According to ML-r²SCAN shifted to the HSE06 gap, BaCaMgF6 (C2/m) has a n (E ∥ c, λ = 589 nm) of 1.4.
According to ML-r²SCAN, Mg64Ge8Sb7As (C222) has a density of electronic states at εF of 0.28 per eV per atom.